Crystal & Symmetry & Method & Remark & IP [eV] \\
\hline
(111) Zr3Sc4O12 surface & P-1, #2 & ML-DFT (r2SCAN) & - & 6.73 \\
(001) CuGeO3 surface & Pmma, #51 & ML-r2SCAN+U+rVV10 & - & 7.39 \\
(100) NdOF surface & Pnma, #62 & ML-DFT (r2SCAN) & 4f levels left out & 5.88 \\
(021) GaPt2Se5F surface & Pmm2, #25 & ML-r2SCAN+rVV10 & - & 5.97 \\